Machine-learning estimates, not calculations

According to surrogate r2SCAN, diffusion of interstitial strontium in rhombohedral aluminium oxide [R3̄c] (corundum, q = +2) has a migration barrier of 3.02 eV.
According to ML-HSE06, Fe on Si's site next to interstitial N in alpha-quartz SiO2 [P3221] (remark: shallow levels aren't counted) has a donor level (+/0) above Ev of 2.01 eV.
At the ML-HSE06 level, potassium replacing hafnium adjacent to yttrium replacing zirconium in monoclinic HZO [Pc] (long-range-ordered alloy) (remark: shallow levels aren't counted) shows a donor level (+/0) above Ev of 0.65 eV.
At the ML-predicted HSE06 level, diffusion of interstitial chromium in tetragonal germanium oxide [P4₂/mnm] (rutile, q = +3) shows a migration barrier of 1.62 eV.
At the estimated r2SCAN level, diffusion of interstitial antimony in rhombohedral yttrium oxyfluoride [R3̄m] (rhombohedral, q = +5) shows a migration barrier of 3.12 eV.
At the ML-HSE06 level, a zirconium divacancy in baddeleyite (zirconium oxide) shows a binding energy Eb (neutral defects, positive = bound) of 1.06 eV.
At the ML-predicted HSE06 level, sodium replacing hafnium adjacent to a nickel interstitial in monoclinic hafnium dioxide [P2₁/c] (remark: shallow levels aren't counted) shows an acceptor ionization energy (0/−) of 1.87 eV.
At the surrogate HSE06 level, a gold substitutional adjacent to a copper interstitial in c-silicon (remark: shallow levels aren't counted) shows a donor level (+/0) above Ev of 0.31 eV.
According to estimated HSE06, aluminum replacing gallium adjacent to tungsten replacing gallium in zincblende gallium(III) arsenide [F4̄3m] (remark: shallow levels aren't counted) has a donor level (+/0) above Ev of 0.99 eV.
At the ML-HSE06 level, carbon replacing oxygen adjacent to lithium replacing magnesium in B1 magnesia (remark: shallow levels aren't counted) shows a transition level (5+/3+) above Ev of 1.3 eV.
According to ML-HSE06, calcium replacing gallium adjacent to a fluorine interstitial in beta-gallia [C2/m] has a binding energy Eb ((Ca_{Ga}–Fᵢ)⁻ from Ca_{Ga}⁻ + Fᵢ⁰, positive = bound) of 0.67 eV.
At the ML-predicted HSE06 level, sodium replacing cerium adjacent to a chromium interstitial in fluorite cerium(IV) oxide shows a binding energy Eb ((Na_{Ce}–Crᵢ)⁰ from Na_{Ce}³⁻ + Crᵢ³⁺, positive = bound) of 2.4 eV.